Output of a DFT surrogate for materials that may not exist (not calculations):

tetragonal AlPaBr4Cl4 [I-4, tetragonal] | ML-r²SCAN+rVV10 and r²SCAN | polaronic binding energy of a hole 151 meV
triclinic Al3CuO6 [P-1, triclinic] | ML-r2SCAN | polaronic binding energy of a hole 261 meV
monoclinic YSc3Ga8N12 [P2/m, monoclinic] | ML-r2SCAN | polaronic binding energy of a hole 120 meV
Hf2Mg6ScSbO14 [P-1] | ML-r2SCAN | polaronic binding energy of a hole 414 meV
cubic Cs2CaZnCl6 [Fm-3m, cubic] | ML-r²SCAN+rVV10 and r²SCAN | polaronic binding energy of a hole 177 meV
rhombohedral KGdS2 [R-3m, rhombohedral] | ML-r²SCAN+rVV10 and r²SCAN | polaronic binding energy of a hole 88 meV
tetragonal CaAu2S2 [I41/amd, tetragonal] | ML-r²SCAN+rVV10 and r²SCAN | polaronic binding energy of a hole 26.3 meV
monoclinic LiTa3S8 [P21/c, monoclinic] | ML-r2SCAN | polaronic binding energy of a hole 50 meV